Estimates, from a fitted model

ML-estimated band gap [eV]
tetragonal Ga0.1Fe1.9TeO6 (#136), 2.5
Rb2OsCl6, 1.8
K2SnHg0.75Be0.25Se4, 2.1
orthorhombic Na(NH3)NH2 (#62), 4.4
Se2BrCO3, 3.1
Yb(YS2)2, 1.7
NdYbO3, 4.0
La2CoMoO6, 0.38
Ca0.1S0.9, 2.6
O5Ru0.02Ta1.98, 4.0
RbCdSbSe3, 1.7
Al0.4Ga2.6Fe, 0.38
K1.9Cs0.1TlSiS4, 2.9
Pb3As2S8, 1.9
Rb2TiAg0.1Cu1.9S4, 2.2
Zn(HoTe2)2, 1.0
Al0.8Y0.2N, 4.5
MgCd4S5, 2.9
EuDyO3, 3.8
Cs2Rb0.05Al1.95Se5, 2.6
NaGdMnTe3, 1.3
Cl(HF)(BF4)2F, 7.1
Ba3Mg2Zr2In2N8, 2.1
Tl0.8In0.8Ge0.2Se2, 1.8
Cs0.75K2.25Sb, 1.1
Cd0.27Mg0.73Se, 3.3
Na0.34Li0.66AlH4, 5.5
Rb2Cr3Se10, 1.0
Bi3ClO11Se2, 3.6
Al0.6Sb1.4Se0.003, 0.71
P12SO33, 7.3
AgCl0.97F0.03, 3.2